Every entry in this file is a machine-learned estimate of what the listed functional would return, not a calculated or measured result. Some random noise has been added.

The entry for the first-neighbour pair formed by a single Nb interstitial and interstitial Na in cubic BN (remark: all defects neutral) records the estimated HSE06 pairwise binding energy as about 3.7 eV.
We report the estimated HSE06 neutral binding energy (referenced to the two isolated neutral defects, positive if pairing is favoured) for the nearest-neighbour configuration of the Na_Ga substitutional defect and a single Au interstitial in In0.5Ga0.5As, with In and Ga in alternate (001) planes (the real alloy is mostly random) as about 1.8 eV.
Method: estimated HSE06; property: pair binding energy; structure: CeO2 (Fm-3m) containing the Nb_i defect and Se on the O sublattice as nearest neighbours (remark: all defects neutral); value: 0.28 eV.
Estimated HSE06 puts the defect-pair binding energy (all species neutral, positive for attraction) for Mn on the Al sublattice with In on the Al sublattice as its nearest neighbour in wurtzite AlN at 0.70 eV.
The defect-defect binding energy that estimated HSE06 assigns to the nearest-neighbour configuration of Ag substituting for W and the W monovacancy in monolayer WSe2 (remark: all defects neutral) is about 0.3 eV.
Estimated HSE06 neutral binding energy (referenced to the two isolated neutral defects, positive if pairing is favoured) for one Mo atom in place of a host W atom immediately neighbouring Ag at a site normally held by W in bulk 2H-WSe2: 0.6 eV.
The estimated HSE06 functional places the binding energy (neutral pair relative to its separate neutral parts, positive if bound) for the Sc interstitial trapped at a single Si vacancy in β-Si3N4 at about 9.7 eV.
When the first-neighbour pair formed by an interstitial O atom and the N interstitial in bulk 2H-WSe2 is treated with estimated HSE06, the binding energy (drop in energy from two distant neutral defects to one neutral pair) is 0.3 eV.
Estimated HSE06 puts the neutral complex binding energy for one B atom adsorbed on the sheet with an adsorbed Cu atom as its nearest neighbour in monolayer MoSe2 at 0.9 eV.
Evaluating the binding energy (neutral pair relative to its separate neutral parts, positive if bound) for a single Fe interstitial immediately neighbouring one In atom in place of a host Y atom in bixbyite Y2O3 with estimated HSE06 gives 0.9 eV.
Result for P on the O sublattice paired with Sb on the O sublattice at nearest-neighbour distance in θ-Al2O3, estimated HSE06 level, pairing energy (isolated neutral defects minus neutral pair, positive if bound): about 0.6 eV.
The estimated HSE06 result for the pair dissociation energy (energy needed to split the neutral pair into isolated neutral defects) of the O monovacancy and Re at a site normally held by Sn on neighbouring sites in rutile SnO2 is 0.9 eV.
Entry for the nearest-neighbour pair of Ni on the Si sublattice and the C monovacancy in SiC (F-43m): estimated HSE06 pair binding strength (energy by which the neutral pair lies below its separate neutral constituents) = about 3.8 eV.
Within estimated HSE06, the association energy (energy released on pairing, with all species neutral) for interstitial Hf and a single Pt interstitial side by side in AlN (P63mc) comes to 2.4 eV.
For reference, the estimated HSE06 pair binding energy for the 1NN complex of a single Al interstitial with interstitial H in zinc-blende CdTe (remark: all defects neutral) is 2.49 eV.
With exchange and correlation described by estimated HSE06, the binding energy (cost of moving the two defects far apart, all species neutral) for one Ca atom in place of a host Ga atom and one Mo atom in place of a host In atom in adjacent positions in the InGaAs2 lattice is about 0.2 eV.
